Estimated by a model fitted to DFT

According to ML-estimated HSE06, Co at an interstitial site as a nearest neighbour of Sc substituting for Al in wurtzite AlN has a complex binding energy for total charge 0 of 0.52 eV. According to ML-estimated HSE06, Sc at a site normally held by Hf adjacent to P on the O sublattice in o-HfO2 (Pca21) has a binding energy (positive if they attract) (P_O(+5) + Sc_Hf(-1) → P_O–Sc_Hf(+4)) of 1.61 eV. At the surrogate HSE06 level, Al in place of one Si atom paired with Be in place of one Si atom in 3C-SiC (F-43m) shows a binding energy (positive if they attract) (Al_Si(-1) + Be_Si(0) → Al_Si–Be_Si(-1)) of 0.09 eV. At the surrogate HSE06 level, Cu on the Si site next to a Cu interstitial in α-quartz SiO2 shows a binding energy evaluated at the valence band's top of 1.43 eV. At the surrogate HSE06 level, interstitial Fe with substitutional P on the Al site as its nearest neighbour in α-Al2O3 (R-3c) shows a binding energy for P_Al(-3) + Fe_i(0) → P_Al–Fe_i(-3) of 2.13 eV. At the surrogate HSE06 level, the B_Ga substitutional defect with one W atom in place of a host Ga atom as its nearest neighbour in wurtzite GaN shows a binding energy of the neutral pair of 0.27 eV. At the ML-HSE06 level, the Co_i defect as a nearest neighbour of C on the O sublattice in monoclinic ZrO2 shows a binding energy (positive if they attract) (C_O(+3) + Co_i(+1) → C_O–Co_i(+4)) of 0.16 eV. According to ML-predicted HSE06, P occupying one Ga site and the Li_i defect side by side in monoclinic Ga2O3 has a pair binding energy for a Fermi level at mid-gap of -0.56 eV.